Estimates from a network trained on simulations (not calculations):

When the strontium dysprosium oxide SrDy₂O₄ (Fd3̄m) is calculated with ML-r²SCAN, the hole effective mass mp* is 2.22 m₀.
We ran ML-r²SCAN+U on Cs3MnTeO6 (C2) and found that its hole effective mass mp* is 11.3 m₀.
When As₇H₁₄O₂Cl₂ (P1) is calculated with ML-r²SCAN+rVV10, the hole effective mass mp* is 3.7 m₀.
We ran ML-r²SCAN on KNbVPO₈ (C2/m) and found that its hole effective mass mp* is 6.3 m₀.
When the gadolinium magnesium oxide Gd₂MgO₄ (C2/m) is calculated with ML-r²SCAN, the hole effective mass mp* is 2.97 m₀.
We ran ML-r²SCAN+U on InNi₂PF₁₀ (P1̄) and found that its hole effective mass mp* is 7.7 m₀.
We ran ML-r²SCAN on Zn₃Te₆OsW₂O₂₈ (P2) and found that its hole effective mass mp* is 7.7 m₀.
When TlYGeS₄ (P2₁/m) is calculated with ML-r²SCAN+rVV10, the hole effective mass mp* is 0.91 m₀.
When InCrS2 (Cm) is calculated with ML-r²SCAN, the hole effective mass mp* is 0.76 m₀.
When Ca₂ZrPb₄W₂CO₁₆ (Pnma) is calculated with ML-r²SCAN, the hole effective mass mp* is 2.57 m₀.
We ran ML-r²SCAN+rVV10, without spin-orbit coupling, averaged at 300 K, over all directions on Gd2HgS4 (I-42d) and found that its avg. mh* is 1.37 m₀.
When CsK₂Sc(PO₄)₂ (P1̄) is calculated with ML-r²SCAN+rVV10, the hole effective mass mp* is 10.2 m₀.
When the calcium barium oxide CaBaO₂ (P4/mmm) is calculated with ML-r²SCAN, the hole effective mass mp* is 1.05 m₀.
When Al₂SiTe (I4̄2d) is calculated with ML-HSE06 with spin-orbit coupling where it matters, averaged at 300 K, over all directions, the HSE06 mean hole effective mass mh* is 0.44 m₀.
When BaTcSO₆ (P312) is calculated with ML-r²SCAN, the hole effective mass mp* is 8.0 m₀.
We ran ML-r²SCAN on Ca3MgMn2P4 (P4bm) and found that its hole effective mass mp* is 1.12 m₀.